Approximate values: calculated results with some random noise added.

Note that the approximate r²SCAN with HSE06 band edges electron Schottky barrier for Mo₃Si/Si(110), with interfacial Se (remark: this method failed its lab check) is 0.91 eV.
Entry for La on Hf's site next to N on O's site in monoclinic HfO2 (P21/c): approximate r2SCAN meta-GGA lowest energy found at a separation of 4.6 Å relative to the nearest-neighbor pair (charge state -2) = -0.1 eV.
Approximate r2SCAN meta-GGA upper limit on E_mig for 3D diffusion for P interstitial migration in hexagonal La₂O₃ (q=+5) (remark: The lowest form's or the saddle's largest moves, in the smaller cell and then in HSE06, add up to over 0.8 Å, so HSE06's value is less sure): 3.64 eV.
Method: approximate r²SCAN with HSE06 band edges; property: electron Schottky barrier; structure: IrGa/InGaAs₂(110) (remark: this method failed its lab check); value: -0.13 eV.
Q: What is the approximate r2SCAN meta-GGA (+2/+1) level relative to the valence band maximum for the point defect As_B in cubic BAs (F4̄3m, No. 216)? A: -0.1 eV.
For a system consisting of W migration by the interstitial mechanism in GeO2 (P42/mnm, rutile, charge +3, unpaired electrons: 1), the approximate HSE06 hybrid DFT migration energy barrier along the [0 0 1] direction is about 2.79 eV.
Note on the Mg_Ga-Gaᵢ associate in monoclinic Ga₂O₃: Eb (positive = bound) for n-type limit, EF = Ec with approximate HSE06 hybrid DFT is 0.84 eV.
[approximate r2SCAN meta-GGA] The free energy of solute segregation to grain boundaries for K dissolved in Ta at 800 K is -1.8 eV.
With approximate r²SCAN+rVV10 with HSE06 band edges, the VBO (film − the substrate) for Fm-3m PbS(100) on Cmce Ba2PdF6(100) is 3.25 eV.
Turning to CaI2 on Bi2Se3 (remark: this method failed a lab check: barrier for holes), the approximate r²SCAN+rVV10 with HSE06 band edges VBO (bottom layer − the top layer) amounts to about 0.6 eV.
For a system consisting of Hf interstitial migration in zinc-blende BN (q=+4), the approximate HSE06 hybrid DFT 3D migration barrier is about 4.52 eV.
Based on approximate HSE06 hybrid DFT, the (+2/+1) level relative to the valence band maximum for the Ge_Al-Zn_Al associate in corundum (Al₂O₃) is estimated at -0.46 eV.
